Estimated by a model fitted to DFT

wurtzite AlN, Mg on Al's site next to Sc on Al's site | ML-HSE06 | binding energy (Fermi level at the conduction band's bottom) 0 eV